Estimates, from a fitted model

Columns: ML-estimated ionization energy [eV]; ML-estimated volume per atom V₀ [Å³/atom]
HfS0.35Se1.65 6.35 24.4
Zn1.78Sn0.22N2 5.57 11.64
Rb2AgBi0.6Sb0.4Br6 6.25 35.1
ZrS1.79Se0.21 6.79 22.9
FI 7.48 25.2
Zn0.23Sn1.77N2 5.36 14.98
Li2Zn2GaAs3 4.52 18.76
BaCdSF 5.27 22.4